Machine-learning estimates, not calculations

Migration of the Nb interstitial in ZnO (+2 charge state) was studied in ML-predicted r²SCAN, where its migration barrier equals 0.94 eV.
Within estimated HSE, Al on Ti's site next to Be on Ti's site in anatase TiO2 [I41/amd] is found to have a pairing energy (positive = bound) for Al$_{\mathrm{Ti}}^{×}$ + Be$_{\mathrm{Ti}}^{•}$ → (Al$_{\mathrm{Ti}}$–Be$_{\mathrm{Ti}}$)$^{•}$ of 0.94 eV.
Na$_{\mathrm{Hf}}$–Sc$_{\mathrm{Hf}}$ in monoclinic HfO$_{2}$ was studied in surrogate HSE, where its pairing energy (positive = bound) for Fermi energy at the conduction band edge equals -0.55 eV.
Within ML-HSE, Ag$_{\mathrm{Si}}$–Al$_{\mathrm{Si}}$ in 4H-SiC is found to have a pairing energy (positive = bound) for neutral pair from neutral constituents of 0.52 eV.